ML-r²SCAN gives a ScTa gate electrode on a-HfO₂, interfacial oxygen 2 nm⁻² (remark: a learned potential made the glass; this method failed a lab check) an effective work function (EWF) of 3.4 eV. ML-r²SCAN predicts that an AlCr gate electrode on a-Al₂O₃, interfacial oxygen 7 nm⁻² (remark: a learned potential made the glass; this method failed a lab check) has an effective work function (EWF) of 3.9 eV. ML-r²SCAN gives a crystalline AgTc gate electrode on a-SiO₂ (remark: a learned potential made the glass; this method failed a lab check) an effective work function (EWF) of 4.0 eV. ML-r²SCAN gives an Au₃Al gate electrode on a-Al₂O₃, interfacial oxygen 7 nm⁻² (remark: a learned potential made the glass; this method failed a lab check) an effective work function (EWF) of 5.5 eV. ML-r²SCAN gives a crystalline V₃AuN₄ gate electrode on a-Al₂O₃ (remark: a learned potential made the glass; this method failed a lab check) an effective work function (EWF) of 4.1 eV. ML-r²SCAN gives a Ni₃Al gate electrode on a-ZrO₂ (remark: a learned potential made the glass; this method failed a lab check) an effective work function (EWF) of 4.2 eV. ML-r²SCAN predicts that a NiPd gate electrode on a-SiO₂ (remark: a learned potential made the glass; this method failed a lab check) has an effective work function (EWF) of 4.6 eV. ML-r²SCAN gives a Ru₃N gate electrode on a-SiO₂ (remark: a learned potential made the glass; this method failed a lab check) an effective work function (EWF) of 4.4 eV. ML-r²SCAN gives a crystalline TiFeN₂ gate electrode on a-HfO₂, interfacial oxygen 7 nm⁻² (remark: a learned potential made the glass; this method failed a lab check) an effective work function (EWF) of 5.1 eV. ML-r²SCAN predicts that an AuCd₃ gate electrode on a-Al₂O₃ (remark: a learned potential made the glass; this method failed a lab check) has an effective work function (EWF) of 4.0 eV. ML-r²SCAN predicts that a crystalline CrNb gate electrode on a-Al₂O₃ (remark: a learned potential made the glass; this method failed a lab check) has an effective work function (EWF) of 3.9 eV. ML-r²SCAN predicts that an AuPb gate electrode on a-Al₂O₃ (remark: a learned potential made the glass; this method failed a lab check) has an effective work function (EWF) of 4.1 eV.